C10H2Ag4O8 [P21/c, monoclinic]
functional: ML-r2SCAN+rVV10
elastic constant (C66): 16 GPa

TeAs3 [C2/m, monoclinic]
functional: ML-r²SCAN
elastic constant (C66): 15 GPa

V2CoIr3 [Cmmm, orthorhombic]
functional: ML-r²SCAN
elastic constant (C66): 193 GPa

ErNi2Ge2 [I4/mmm]
functional: ML-r²SCAN
elastic constant (C66): 40 GPa

MgMnSn2 [I-4m2, tetragonal]
functional: ML-r²SCAN
elastic constant (C66): 29 GPa

ordered NaZrSb0.5As0.5 [I4mm, tetragonal]
functional: ML-r²SCAN
elastic constant (C66): 37 GPa

Mn3Te2Se2 [C2/m, monoclinic]
functional: ML-r²SCAN
elastic constant (C66): 23 GPa

PdCF5 [P-1, triclinic]
functional: ML-r²SCAN
elastic constant (C66): 9 GPa

FeAg18Cl6F21 [P21/c, monoclinic]
functional: ML-r²SCAN
elastic constant (C66): 13 GPa

Na4Mg2CrSiO8 [P1, triclinic]
functional: ML-r2SCAN+U
elastic constant (C66): 48 GPa

YCo4Ga5 [P4/mmm, tetragonal]
functional: ML-r²SCAN
elastic constant (C66): 86 GPa

Cu3P [P42/n, tetragonal]
functional: ML-r²SCAN
elastic constant (C66): 46 GPa

Pd4AgZn5 [P4/mmm, tetragonal]
functional: ML-r²SCAN
elastic constant (C66): 55 GPa

ordered CaMg0.5Zn1.5Ga2 [P-4m2, tetragonal]
functional: ML-r²SCAN
elastic constant (C66): 37 GPa

YScNiRu [P4mm, tetragonal]
functional: ML-r²SCAN
elastic constant (C66): 47 GPa

Y2CuGe [P21/m, monoclinic]
functional: ML-r²SCAN
elastic constant (C66): 52 GPa